Surrogate-model predictions:

We ran ML-r2SCAN meta-GGA on a-Ta78Ti22 (remark: a learned potential made the glass) and found that its energy of formation is 0.2 eV/atom.
When amorphous Sc44Hf41Al15 oxide is calculated with ML-r2SCAN+rVV10 (remark: a learned potential made the glass), the energy of formation is -3.7 eV/atom.
When amorphous Hf41Al30Zr29 oxide is calculated with ML-r2SCAN+rVV10 (remark: a learned potential made the glass), the energy of formation is -3.6 eV/atom.
We ran ML-r2SCAN+rVV10 on amorphous Hf56B44 oxide (remark: a learned potential made the glass) and found that its energy of formation is -3.3 eV/atom.
When amorphous Ta55Ti18Zr16Si11 oxide is calculated with ML-r2SCAN+rVV10 (remark: a learned potential made the glass), the energy of formation is -3.2 eV/atom.
When amorphous Si43C24H30O3 at 2.116 g/cm³ is calculated with ML-r2SCAN+rVV10 (remark: a learned potential made the glass), the energy of formation is 0.0 eV/atom.
When amorphous 60.2SiO<sub>2</sub>–37.8GeO<sub>2</sub>–2P<sub>2</sub>O<sub>5</sub> (mol%) is calculated with ML-r2SCAN+rVV10 (remark: a learned potential made the glass), the energy of formation is -2.5 eV/atom.
When amorphous Hf61Zr31Sr8 oxide is calculated with ML-r2SCAN+rVV10 (remark: a learned potential made the glass), the energy of formation is -3.7 eV/atom.
When non-crystalline (TiO2)0.549(Ta2O5)0.22(GeO2)0.146(SiO2)0.085 is calculated with ML-r2SCAN+rVV10 (remark: a learned potential made the glass), the energy of formation is -3.0 eV/atom.
We ran ML-r2SCAN meta-GGA on amorphous Ga79P10Nb7Co4 (remark: a learned potential made the glass) and found that its energy of formation is 0.0 eV/atom.
We ran ML-r2SCAN+rVV10 on non-crystalline (SnO2)0.62(GeO2)0.21(ZnO)0.17 (remark: a learned potential made the glass) and found that its energy of formation is -1.7 eV/atom.
When amorphous Sb45Ga28Te27 is calculated with ML-r2SCAN+rVV10 (remark: a learned potential made the glass), the energy of formation is -0.1 eV/atom.
We ran ML-r2SCAN meta-GGA on a-W50Co33Zr17 (remark: a learned potential made the glass) and found that its energy of formation is 0.2 eV/atom.
When non-crystalline (BaO)0.87(TiO2)0.13 is calculated with ML-r2SCAN+rVV10 (remark: a learned potential made the glass), the energy of formation is -3.0 eV/atom.
When a-Ca42Ti31Mg27 is calculated with ML-r2SCAN meta-GGA (remark: a learned potential made the glass), the energy of formation is 0.2 eV/atom.
We ran ML-r2SCAN+rVV10 on amorphous Ge45As23Sb7Ba25 (remark: a learned potential made the glass) and found that its energy of formation is -0.4 eV/atom.
When a-Fe46Co18P36 is calculated with ML-r2SCAN meta-GGA (remark: a learned potential made the glass), the energy of formation is -0.2 eV/atom.
When amorphous Hf55Zr45 oxynitride with 50% N is calculated with ML-r2SCAN+rVV10 (remark: a learned potential made the glass), the energy of formation is -2.7 eV/atom.
We ran ML-r2SCAN meta-GGA on a-Zr75Pt14W7Cu4 (remark: a learned potential made the glass) and found that its energy of formation is -0.2 eV/atom.
When amorphous Ti78S22 oxide is calculated with ML-r2SCAN+rVV10 (remark: a learned potential made the glass), the energy of formation is -2.9 eV/atom.
When amorphous Si86Ti14 oxide is calculated with ML-r2SCAN+rVV10 (remark: a learned potential made the glass), the energy of formation is -3.0 eV/atom.
When non-crystalline Hf0.61Mg0.39O0.644N0.644 is calculated with ML-r2SCAN+rVV10 (remark: a learned potential made the glass), the energy of formation is -2.4 eV/atom.
We ran ML-r2SCAN+rVV10 on amorphous Zr62Hf31Ba7 oxide (remark: a learned potential made the glass) and found that its energy of formation is -3.7 eV/atom.
When non-crystalline (CaO)0.715(ZnO)0.249(Al2O3)0.036 is calculated with ML-r2SCAN+rVV10 (remark: a learned potential made the glass), the energy of formation is -2.7 eV/atom.